Learned estimates of DFT results for possibly hypothetical materials:

We ran ML-r2SCAN+rVV10 on the Ag(001)/GeO2(0001) (quartz type) interface (remark: this method failed a lab check) and found that its interface separation energy is 0.45 J m-2.
We ran ML-PBE0 on nitrogen on the boron site in B1 N1 in P6_3/mmc (remark: further charges may be stable) and found that its trap level E_t − E_v (0/+1) is 2.35 eV.
When C2 In3 La9 in P4/mmm is calculated with ML-r2SCAN, the estimated bandgap energy is 0.00 eV.
When ordered CsTe0.5Se1.5 in P2_1/c is calculated with ML-r2SCAN and r2SCAN+rVV10, the static dielectric constant is 6.8.
When a Cmcm V2B3(010) contact on F-43m ZnSe(110) is calculated with ML-r2SCAN+rVV10 with HSE06 band edges (remark: this method failed a lab check), the Schottky barrier height for electrons is 0.67 eV.
We ran an ML model of the study of a defect (r2SCAN+rVV10, against HSE06's band edges) on a nitrogen-for-antimony substitution in ordered Sb2Te1.5S1.5 in Pmc2_1 (remark: further charges may be stable) and found that its defect formation energy at mid-gap under the most favorable growth conditions is 2.59 eV.
We ran ML-r2SCAN on TiFe3Ge4 in Pmc21 and found that its bulk elastic modulus is 116 GPa.
When NbSn2 on 3C-SiC(110) is calculated with ML-r2SCAN with HSE06 band edges (remark: this method failed a lab check), the Schottky barrier height for electrons is 0.49 eV.